# Estimates from a network trained on simulations for real and hypothetical materials

amorphous Dy0.8Si0.2O1.37As0.15 on GaN was studied in ML-r2SCAN with hybrid band edges (remark: a learned potential made the glass; this method failed a lab check; 4f levels left out), where its conduction band offset (CBO, Dy0.8Si0.2O1.37As0.15 relative to GaN) equals 1.69 eV.

amorphous Mn72Hf28 oxide was studied in ML-r2SCAN+rVV10 (remark: a learned potential made the glass), where its density equals 5.44 g/cc.